Y2Fe5Si4 (115) (Fmmm) / an ML model of the study of adsorption in HSE06+D4 (starting from r2SCAN+rVV10's structures) / ΔE_O* (HSE06+D4): -1.91 eV
Sr2AuAlSe5 (C2/m), point defect Au_Al / ML-r2SCAN+rVV10 with HSE06 band edges (remark: further charges may be stable) / acceptor ionization energy (-/0): 0.74 eV
Pd2AuCd8 (Immm) / ML-r2SCAN / formation energy per atom: -0.23 eV atom⁻¹
Mo-terminated MoC(0001) with an Ir(001) overlayer / ML-r2SCAN+rVV10 (remark: this method failed a lab check) / work of interfacial separation per unit area: 6.24 J/m²
ZrSc6Al4Fe5B11 (Pmmm) / ML-r2SCAN / modulus of rigidity: 129 GPa
Gd3SbO3 (C2/m) / ML-r2SCAN / formation energy per atom: -3.03 eV atom⁻¹
Y5RhAu9 (Cm) / ML-r2SCAN (remark: without LO-TO splitting) / maximum zone-center phonon frequency (no LO-TO splitting): 175 cm⁻¹
Rb6ZnTe4 (P63mc) / ML-HSE06 / estimated bandgap energy: 2.37 eV
BaNbZrOs3PtAl2 (Pmmn) / ML-r2SCAN / modulus of rigidity: 44.1 GPa
Al0.25In0.75As–Al0.875In0.125As heterointerface grown on In0.25Al0.75As(001) / ML-HSE06 with spin–orbit coupling (remark: this method failed a lab check) / electron barrier from the first layer into the second layer: 0.53 eV
Zr2Te (P4/nmm) / ML-r2SCAN / electron-phonon resistivity at 300 K: 64 μΩ cm
Li3Rh3Zn2In2 (R-3m) / ML-r2SCAN / formation energy per atom: -0.40 eV atom⁻¹